According to ML-r2SCAN+rVV10, Sc2Te3 in P21/m has an estimated band gap Eg of 0.47 eV. According to ML-HSE, K2Re3S6 in C2/c has an estimated band gap Eg of 2.23 eV. According to ML-r²SCAN, (MgO)0.605(SiO2)0.233(Al2O3)0.11(Ta2O5)0.052 glass (remark: a learned potential made the glass) has an E_form of -2.97 eV/atom. At the ML-r²SCAN level, SrGe2B2O8 in Pnma shows a mh of 13.2 m_e.